Values estimated by a neural network for possibly hypothetical materials

When Y on Ba's site in BaSn2O3 (space group C2/c) (in the growth that favours it most) is calculated with ML-r²SCAN with HSE06 band edges (remark: further charges may be stable), the formation energy E_f of the defect with charge 0 for a Fermi level at the top of the valence band is 1.97 eV.
When a Si atom occupying a Ga lattice site (Si(Ga)) in AlGaP₂ (space group R3m, no. 160) (at the allowed chemical potentials that minimize its formation energy) is calculated with ML-r²SCAN with HSE06 band edges (remark: further charges may be stable), the formation energy E_f of the defect with charge 0 for a Fermi level at the top of the valence band is 1.13 eV.
When a N atom occupying an O lattice site (N(O)) in ThOSe (space group P4/nmm, no. 129) (at the allowed chemical potentials that minimize its formation energy) is calculated with ML-r²SCAN with HSE06 band edges (remark: further charges may be stable), the formation energy E_f of the defect with charge 0 for a Fermi level at the top of the valence band is 0.85 eV.
We ran ML-r²SCAN with HSE06 band edges on a C atom occupying an As lattice site (C(As)) in IrRhTi₂As₂ (space group Pm, no. 6) (at the allowed chemical potentials that minimize its formation energy) (remark: further charges may be stable) and found that its formation energy E_f of the defect with charge 0 for a Fermi level at the top of the valence band is 4.97 eV.
When a Ce atom occupying an Y lattice site (Ce(Y)) in YF₃ (space group P6₃/m, no. 176) (at the allowed chemical potentials that minimize its formation energy) is calculated with ML-r²SCAN with HSE06 band edges (remark: further charges may be stable), the formation energy E_f of the defect with charge 0 for a Fermi level at the top of the valence band is 0.43 eV.
When a La atom occupying a Ca lattice site (La(Ca)) in CaFe2O4-type Co₂CaO₄ (at the allowed chemical potentials that minimize its formation energy) is calculated with ML-r²SCAN with HSE06 band edges (remark: further charges may be stable), the formation energy E_f of the defect with charge 0 for a Fermi level at the top of the valence band is 2.00 eV.
We ran ML-r²SCAN with HSE06 band edges on interstitial O in C11H11BrO2 (space group P-1) (in the growth that favours it most) (remark: further charges may be stable) and found that its formation energy E_f of the defect with charge 0 for a Fermi level at the top of the valence band is 1.89 eV.
We ran ML-r²SCAN+rVV10 with HSE06 band edges on a F atom occupying a Te lattice site (F(Te)) in Ga₄GeSb₂Te (space group I4̄2m, no. 121) (at the allowed chemical potentials that minimize its formation energy) (remark: further charges may be stable) and found that its formation energy E_f of the defect with charge 0 for a Fermi level at the top of the valence band is 2.42 eV.
When an In monovacancy (V(In)) in Bi₂InAl₆As₉ (space group Cc, no. 9) (at the allowed chemical potentials that minimize its formation energy) is calculated with ML-r²SCAN+rVV10 with HSE06 band edges (remark: further charges may be stable), the formation energy E_f of the defect with charge 0 for a Fermi level at the top of the valence band is 2.62 eV.
We ran ML-r²SCAN with HSE06 band edges on V on Ge's site in BeGa2GeP4 (space group I-42m) (in the growth that favours it most) (remark: further charges may be stable) and found that its formation energy E_f of the defect with charge 0 for a Fermi level at the top of the valence band is 1.56 eV.
We ran ML-r²SCAN+rVV10 with HSE06 band edges on a Hg monovacancy (V(Hg)) in Sr₂HgS₂Se (space group Cmc2₁, no. 36) (at the allowed chemical potentials that minimize its formation energy) (remark: further charges may be stable) and found that its formation energy E_f of the defect with charge 0 for a Fermi level at the top of the valence band is 1.82 eV.
When an In atom occupying a Sn lattice site (In(Sn)) in SnAg₂Te₂S (space group Cmc2₁, no. 36) (at the allowed chemical potentials that minimize its formation energy) is calculated with ML-r²SCAN+rVV10 with HSE06 band edges (remark: further charges may be stable), the formation energy E_f of the defect with charge 0 for a Fermi level at the top of the valence band is 0.56 eV.
We ran ML-r²SCAN with HSE06 band edges on a vanadium atom occupying a Sr lattice site in SnSr₂ (space group Pnma, no. 62) (at the allowed chemical potentials that minimize its formation energy) (remark: further charges may be stable) and found that its formation energy E_f of the defect with charge 0 for a Fermi level at the top of the valence band is 1.55 eV.
We ran ML-r²SCAN+rVV10 with HSE06 band edges on a Ni atom occupying a Zr lattice site (Ni(Zr)) in Zr₂TeS₆ (space group C2/m, no. 12) (at the allowed chemical potentials that minimize its formation energy) (remark: further charges may be stable) and found that its formation energy E_f of the defect with charge 0 for a Fermi level at the top of the valence band is 1.43 eV.
When a Li interstitial (Liᵢ) in Li₈N₂S (space group I4₁md, no. 109) (at the allowed chemical potentials that minimize its formation energy) is calculated with ML-r²SCAN with HSE06 band edges (remark: further charges may be stable), the formation energy E_f of the defect with charge 0 for a Fermi level at the top of the valence band is 2.18 eV.
We ran ML-r²SCAN with HSE06 band edges on a Ni atom occupying a Mg lattice site (Ni(Mg)) in TiGa₂MgN₄ (space group I4̄2m, no. 121) (at the allowed chemical potentials that minimize its formation energy) (remark: further charges may be stable) and found that its formation energy E_f of the defect with charge 0 for a Fermi level at the top of the valence band is 1.35 eV.